Learned estimates of DFT results:

Within ML-r2SCAN, ScFeO3 (space group No. 161) is found to have a static dielectric constant of 22.2.
Within ML-r2SCAN, ordered Ba0.75Ca0.25S (space group No. 167) is found to have a static dielectric constant of 13.4.
Within ML-r2SCAN and r2SCAN+rVV10, Cs6Na3Ga2BiAs6 (space group No. 7) is found to have a static dielectric constant of 12.0.
Bi2CdF12 (space group No. 2) was studied in ML-r2SCAN and r2SCAN+rVV10, where its static dielectric constant equals 5.88.
Within ML-r2SCAN and r2SCAN+rVV10, KMg2Cu3Ru2Se10 (space group No. 2) is found to have a static dielectric constant of 17.8.
K2NiMn(AsO4)2 (space group No. 144) was studied in ML-r2SCAN+U, with HSE06's ε∞, where its static dielectric constant equals 8.6.
RaKOF (space group No. 129) was studied in ML-r2SCAN, where its static dielectric constant equals 16.0.
Mg6Be3AlAg3B2O15 (space group No. 4) was studied in ML-r2SCAN, where its static dielectric constant equals 7.9.
Within ML-r2SCAN, Tl2MoI3O12 (space group No. 2) is found to have a static dielectric constant of 20.2.
AlNbO3 (space group No. 148) was studied in ML-HSE06, where its static dielectric constant equals 14.1.
Within ML-r2SCAN, ScO(IO3) (space group No. 62) is found to have a static dielectric constant of 13.4.
SrAl2Te4 (space group P4/nbm) was studied in ML-r2SCAN and r2SCAN+rVV10, where its static dielectric constant equals 10.1.
KMgBO3 (space group No. 198) was studied in ML-r2SCAN, where its static dielectric constant equals 5.78.
MgCuO2 (space group No. 33) was studied in ML-HSE06, where its static dielectric constant equals 7.6.
C2H2F3NO (space group No. 19) was studied in ML-r2SCAN and r2SCAN+rVV10, where its static dielectric constant equals 3.62.
Within ML-r2SCAN, Mg2(PO4)Cl (space group No. 33) is found to have a static dielectric constant of 6.7.
Within ML-r2SCAN+U and HSE06, perovskite HoVO3 is found to have a static dielectric constant of 17.1.
Within ML-r2SCAN, Mg2Zr7O16 (space group No. 148) is found to have a static dielectric constant of 21.7.
Ca2GdCl7 (space group P-42m) was studied in ML-r2SCAN+rVV10 and HSE06, where its static dielectric constant equals 9.0.
Li2PdAs2O7 (space group No. 74) was studied in ML-r2SCAN, where its static dielectric constant equals 6.16.
BVO4 (space group No. 167) was studied in ML-r2SCAN, where its static dielectric constant equals 6.39.
Cu2Pt3O8 (space group P63/mcm) was studied in ML-r2SCAN+U and HSE06, where its static dielectric constant equals 10.2.
Within ML-r2SCAN, Mg12As7PO32 (space group No. 4) is found to have a static dielectric constant of 7.2.
Within ML-r2SCAN+U and HSE06, Al6Co3Ni3O16 (space group Pc) is found to have a static dielectric constant of 9.6.
Within ML-r2SCAN and r2SCAN+rVV10, ZnAlMoS4 (space group No. 44) is found to have a static dielectric constant of 10.7.
Within ML-r2SCAN+U and HSE06, AgAl3(WO4)2(OH)6 (space group No. 166) is found to have a static dielectric constant of 8.7.
Mn(CrO4)2 (space group C2/m) was studied in ML-r2SCAN+U+rVV10 and HSE06, where its static dielectric constant equals 9.9.
Rb4ZrS4 (space group No. 43) was studied in ML-r2SCAN and r2SCAN+rVV10, where its static dielectric constant equals 6.46.
Within ML-r2SCAN and PBEsol+U, Ca2S3 (space group No. 167) is found to have a static dielectric constant of 10.3.
Sr2B2O5 (space group No. 71) was studied in ML-r2SCAN, where its static dielectric constant equals 8.0.
Mn3O4F2 (space group No. 15) was studied in ML-r2SCAN+U and HSE06, where its static dielectric constant equals 12.2.
Within ML-r2SCANh, Li2CdCl4 (space group No. 74) is found to have a static dielectric constant of 8.0.